# Neural-network predictions for known or invented materials (not calculations)

With ML-DFT (r2SCAN), we obtain for non-crystalline W–Lu (69 at.% W and 31 at.% Lu) (remark: a learned potential made the glass; the modulus is about 15% above a fully relaxed glass's) a Young's modulus of 121 GPa.
With an ML model of a learned potential, we obtain for Te–Se glass (24 at.% Te and 76 at.% Se) a density of 4.61 g/cm³.
Calculations on Na2Pt2Sb (space group C2/c) with ML-DFT (r2SCAN) yield a resistivity at 300 K of 32.8 μΩ cm.
With ML-DFT (r2SCAN), we obtain for the (110) facet of cesium chloride (space group No. 225) a surface energy of 0.15 J/m2.